Estimates for ideal, clean interfaces

a Ga (010)/OsO₂ (101) stack was studied in estimated r2SCAN+rVV10 (remark: this method has passed no lab check, and failed one on pairs that react), where its work of separation (WoS) equals 2.2 J m⁻². Within estimated r2SCAN+rVV10, a Zn (0001)/B-terminated MoB₂ (0001) stack (remark: this method has passed no lab check, and failed one on pairs that react) is found to have a work of separation (WoS) of 1.7 J m⁻². Within estimated r2SCAN+rVV10, trigonal PtS₂ (0001) covered by monoclinic LuNbO₄ (22-1) is found to have a work of interfacial separation of 0.5 J m⁻². Within estimated r2SCAN+rVV10, tetragonal SnF₄ (001) covered by cubic RbHgF₃ (100) is found to have a work of interfacial separation of 0.2 J m⁻². Within estimated r2SCAN+rVV10, Mn5Si3-type Ti₅Si₃ (10-10) covered by hexagonal Pt₂B (0001) is found to have a work of interfacial separation of 5 J m⁻². Within estimated r2SCAN+rVV10, Pnma Ir2Si(100) on Im-3m V(110) is found to have a work of interfacial separation of 6 J m⁻². Within estimated r2SCAN+rVV10, t-ZrO₂ (100) covered by cubic antiperovskite Sr₃BiN (100) is found to have a work of interfacial separation of 1.5 J m⁻². hexagonal MnAs (10-10) covered by orthorhombic Ni₂Si (101) was studied in estimated r2SCAN+rVV10, where its work of interfacial separation equals 2.4 J m⁻². Within estimated r2SCAN+rVV10, orthorhombic FeP₂ (101) covered by WC-type ZrTe (10-10) (remark: this method failed a lab check: work of separation) is found to have a work of interfacial separation of 1.6 J m⁻². Pnma LaScO3(001) on F-43m BAs(110) was studied in estimated r2SCAN+rVV10, where its work of interfacial separation equals 1.6 J m⁻². Within estimated r2SCAN+rVV10, P-43m Cu3NbS4(110) on Fm-3m NaCl(100) is found to have a work of interfacial separation of 0.4 J m⁻². cubic ZnSe (111)A covered by AlB2-type ThNi₂ (0001) was studied in estimated r2SCAN+rVV10 (remark: this method failed a lab check: work of separation), where its work of interfacial separation equals 1.7 J m⁻². Within estimated r2SCAN+rVV10, orthorhombic MoO₃ (100) covered by hexagonal Nd (0001) (remark: this method failed a lab check: work of separation) is found to have a work of interfacial separation of 3.9 J m⁻². Within estimated r2SCAN+rVV10, orthorhombic Cu₂CdGeS₄ (110) covered by orthorhombic CaTi₂O₄ (010) (remark: this method failed a lab check: work of separation) is found to have a work of interfacial separation of 1.7 J m⁻². Fm-3m Rb2S(110) on F-43m CuBr(100) was studied in estimated r2SCAN+rVV10, where its work of interfacial separation equals 0.7 J m⁻². trigonal Sb₂Te (0001) covered by δ-TaNi₃ (010) was studied in estimated r2SCAN+rVV10, where its work of interfacial separation equals 2.7 J m⁻².